Figure 3. Structure of H4PdC4O6, whose ML-estimated bandgap is 3.5 electron-volts.
Figure 3. Structure of DyO3Pr, whose ML-estimated thermal conductivity is 3.25 W/m·K.
Figure 3. Structure of Cu2O4S2Sb2Y, whose ML-estimated θ_D is 260 K.
Figure 3. Structure of BiTi, whose ML-estimated bulk modulus is 71 GPa.
Figure 3. Structure of Ca2Cu2Ge3H4O12, whose ML-estimated average atomic volume is 10.92 Å³.
Figure 3. Structure of Br2O3, whose ML-estimated bandgap is 3.5 electron-volts.
Figure 3. Structure of Na3MoS3.6O0.4F, whose ML-estimated bandgap is 3.0 electron-volts.
Figure 3. Structure of In2PtS4, whose ML-estimated hardness H is 3.6 GPa.